Estimated by a model fitted to DFT

formula	functional	remark	interfacial work of separation [J/m^2]
orthorhombic BaPdS2(110)/tetragonal SrMoO4(101) interface	surrogate r2SCAN+rVV10	-	0.85
orthorhombic Cu2SnTe3(010)/hexagonal Ti2GaC(0001) interface	surrogate r2SCAN+rVV10	-	2.69
hexagonal AuSn(0001)/orthorhombic SrSn(010) interface	surrogate r2SCAN+rVV10	-	1.81
cubic Ge(111)/rhombohedral RbHoS2(0001) interface	surrogate r2SCAN+rVV10	-	0.32
P4/nmm LaSF(101) on P4/nmm AgLaOS(001)	surrogate r2SCAN+rVV10	-	0.93
Ir(001) on V-ended V3Si(001) (A15 structure)	surrogate r2SCAN+rVV10	this method has passed no lab check, and failed one on pairs that react	5.9
pyrite-type PdSb2(111)/paraelectric BaAl2O4(0001) interface	surrogate r2SCAN+rVV10	this method failed a lab check: work of separation	0.88
AlB2-type YbSi2(10-11)/monoclinic Pt3Si(11-1) interface	surrogate r2SCAN+rVV10	-	2.97
La(001)/Sr-terminated SrZrO3(010) interface	surrogate r2SCAN+rVV10	this method failed a lab check: a work of adhesion's change between two substrates	1.18
rutile RuO2(110)/tetragonal Ti5Se4(110) interface	surrogate r2SCAN+rVV10	-	2.43
α-Pt2Si(100)/hexagonal Ru(10-10) interface	surrogate r2SCAN+rVV10	-	4.2
tetragonal TiH2(101)/rhombohedral RbHoS2(0001) interface	surrogate r2SCAN+rVV10	this method failed a lab check: work of separation	0.21
Cmce CoGe2(110) on Pm-3m KZnF3(110)	surrogate r2SCAN+rVV10	this method failed a lab check: work of separation	0.62
Cmcm YGe3(001) on Fm-3m NiSi2(110)	surrogate r2SCAN+rVV10	-	1.56
monoclinic BiVO4(010)/monoclinic LuNbO4(010) interface	surrogate r2SCAN+rVV10	-	1.56
cubic Ba3SnO(110)/bcc Li(110) interface	surrogate r2SCAN+rVV10	-	0.6
hexagonal Ru(10-10)/trigonal CaSb2O6(10-12) interface	surrogate r2SCAN+rVV10	this method failed a lab check: work of separation	1.85
tetragonal TaO2(100)/cubic ScAl3(111) interface	surrogate r2SCAN+rVV10	-	1.7
trigonal SnSe2(0001)/rhombohedral TlBiTe2(0001) interface	surrogate r2SCAN+rVV10	-	0.3
orthorhombic CsO(010)/rhombohedral Ga2O3(0001) interface	surrogate r2SCAN+rVV10	-	1.18
cubic Ca(110)/AlB2-type ThNi2(10-10) interface	surrogate r2SCAN+rVV10	-	2.89
tetragonal Zr5Te4(100)/tetragonal ZnSiAs2(110) interface	surrogate r2SCAN+rVV10	this method failed a lab check: work of separation	0.93
I-42d MgGeAs2(001) on Fm-3m PbSe(100)	surrogate r2SCAN+rVV10	-	0.63
orthorhombic ScSi(001)/SiO2(001) [P41212] interface	surrogate r2SCAN+rVV10	this method failed a lab check: work of separation	1.93
Cu3Au(111) on TiAl-ended Ti3AlN(111) (antiperovskite structure)	surrogate r2SCAN+rVV10	this method has passed no lab check, and failed one on pairs that react	3.56
tetragonal ZrSiSe(001)/orthorhombic GdAlO3(001) interface	surrogate r2SCAN+rVV10	this method failed a lab check: work of separation	0.48
fluorite-type PtIn2(111)/hexagonal NiSb(10-10) interface	surrogate r2SCAN+rVV10	-	1.49
hexagonal La(0001)/tetragonal AgAlS2(110) interface	surrogate r2SCAN+rVV10	this method failed a lab check: work of separation	1.82
orthorhombic SrSnO3(001)/orthorhombic Ag2SO4(011) interface	surrogate r2SCAN+rVV10	-	1.33
Fm-3m VH2(110) on I4/mmm Rb2HgO2(001)	surrogate r2SCAN+rVV10	this method failed a lab check: work of separation	0.26
tetragonal TiAlN2(001) [rock salt (100)]/antifluorite K2Te(111) interface	surrogate r2SCAN+rVV10	this method failed a lab check: work of separation	0.36
tetragonal W2B(001)/D03 Fe3Si(110) interface	surrogate r2SCAN+rVV10	-	5.2